| compound | space group | theory | result |
|---|---|---|---|
| Ni3Mn2Ir(PO4)6 | P1 | ML-r2SCAN+U | hole effective mass m_h* 7 m0 |
| YInS2 | C2/m | ML-r2SCAN+rVV10 | hole effective mass m_h* 0.4 m0 |
| Ca2NbN3 | C2/c | ML-r2SCAN | hole effective mass m_h* 0.8 m0 |
| Rb3SnCl6F3 | P-1 | ML-r2SCAN+rVV10 | hole effective mass m_h* 7 m0 |
| YInS3 | P2_1/m | an ML model of a calculation of effective masses (r2SCAN on HSE06's structure, without spin-orbit coupling) | average hole effective mass 1.3 m0 |
| V3S4 | C2/m | ML-HSE06 | hole effective mass m_h* 1.0 m0 |
| BaSrDyPaO6 | R-3c | ML-r2SCAN | hole effective mass m_h* 1.7 m0 |
| AcH3F6 | R3m | ML-r2SCAN | hole effective mass m_h* 7 m0 |
| K2RbCuAuBr6Cl6 | P-4m2 | ML-r2SCAN+rVV10 | hole effective mass m_h* 2.3 m0 |
| C14H10BrS3 | Cc | ML-r2SCAN+rVV10 | hole effective mass m_h* 8 m0 |
| Sr2La3AgAs2O11 | P1 | ML-r2SCAN | hole effective mass m_h* 2.9 m0 |
| LiBr | Fm-3m | ML-r2SCAN+rVV10, without spin-orbit coupling, averaged at 300 K, over all directions | average hole effective mass 1.4 m0 |
| Sr2V2O7 | P-1 | ML-r2SCAN | hole effective mass m_h* 11 m0 |
| K2HgBr4 | Pnma | ML-r2SCAN+rVV10 | hole effective mass m_h* 2.6 m0 |
| C12H14Br2N2Zn | C2/c | ML-r2SCAN+rVV10 | hole effective mass m_h* 6 m0 |
| MgFe(CO3)2 | P-1 | ML-r2SCAN+U | hole effective mass m_h* 27 m0 |
| ordered Ge0.5Si0.5P | P2/m | ML-r2SCAN, without spin-orbit coupling, averaged at 300 K, over all directions | average hole effective mass 0.6 m0 |
| C6H11N2O4P | C2221 | ML-r2SCAN+rVV10 | hole effective mass m_h* 8 m0 |
| Sr4Ge3TiO12 | P-1 | ML-r2SCAN | hole effective mass m_h* 3.0 m0 |
| HfS(PO4)2 | P2_1/m | ML-r2SCAN+U | hole effective mass m_h* 5 m0 |
| Cs2Sc2SiTe4Se2 | Pnna | ML-r2SCAN+rVV10 | hole effective mass m_h* 0.8 m0 |
| Fr3KAsH | C2/c | ML-r2SCAN+rVV10 | hole effective mass m_h* 2.5 m0 |
| Ca6Ce4Zr2MoP14 | Cm | ML-r2SCAN+rVV10 | hole effective mass m_h* 1.3 m0 |
| CaCoGe2O6 | C2/c | ML-r2SCAN | hole effective mass m_h* 15 m0 |